Properties predicted by machine learning for possibly hypothetical materials

ML-r2SCAN meta-GGA gives the rubidium bismuth oxide Rb3BiO3 (space group I41, No. 80) a predicted least direct gap slope with log volume of -0.6 eV. ML-r2SCAN meta-GGA gives SrGeOSe2 (space group P212121, No. 19) a predicted least direct gap slope with log volume of -0.3 eV. ML-r2SCAN meta-GGA gives the manganese chromium zirconium sulfide MnCr2ZrS6 (space group R3, No. 146) a predicted least direct gap slope with log volume of 0.5 eV. ML-r2SCAN meta-GGA predicts that Sr3AgSbO6 (space group R-3c, No. 167) has a predicted least direct gap slope with log volume of -3.6 eV. ML-r²SCAN+rVV10 predicts that the strontium gold arsenide Sr8AuAs5 (space group I-4, No. 82) has a predicted least direct gap slope with log volume of 0.5 eV. ML-r²SCAN+rVV10 gives the sodium mercury arsenide Na4HgAs2 (space group R-3m, No. 166) a predicted least direct gap slope with log volume of -1.4 eV. ML-r2SCAN meta-GGA gives CaZr(SO4)3 (space group R3c, No. 161) a predicted least direct gap slope with log volume of -3.7 eV. ML-r2SCAN meta-GGA gives Ca9Nd2MgZrCdO16 (space group P21/c, No. 14) (remark: 4f levels left out) a predicted least direct gap slope with log volume of -2.7 eV. ML-r2SCAN meta-GGA predicts that the iron niobium oxide Fe3NbO7 (space group Cmcm, No. 63) has a predicted least direct gap slope with log volume of 1.0 eV. ML-r2SCAN meta-GGA predicts that Y3Mg2RhS8 (space group R-3m) has a predicted least direct gap slope with log volume of -0.1 eV. ML-r²SCAN+rVV10 gives Cr14H16MnN2O6 (space group P21/c) a predicted least direct gap slope with log volume of 1.4 eV. ML-r²SCAN+rVV10 predicts that Bi4TeS5 (space group C2/m, No. 12) has a predicted least direct gap slope with log volume of 2.5 eV. ML-r²SCAN+U predicts that the titanium ruthenium fluoride TiRuF6 (space group R-3, No. 148) has a predicted least direct gap slope with log volume of -0.4 eV. ML-r2SCAN meta-GGA gives C2H7CuNO6P2 (space group P21/c) a predicted least direct gap slope with log volume of 0.1 eV. ML-r²SCAN+rVV10 predicts that Hf2NbSeI3Br4 (space group Pbca) has a predicted least direct gap slope with log volume of 0.5 eV. ML-r2SCAN meta-GGA predicts that the yttrium bismuth indium selenide YBi2InSe6 (space group P21/c, No. 14) has a predicted least direct gap slope with log volume of -0.7 eV.